Estimates, from a fitted model

The ML-estimated refractive index n of Hg2SiS4 is on the order of 2.64.
One useful number: Pr6MoO12 has an ML-estimated refraction index of 2.11.
Mg0.42Sr0.18NiO2 is described by an ML-estimated optical refractive index of 2.40.
K2Zn2Cr3S12, ML-estimated index of refraction: 2.26 (RT)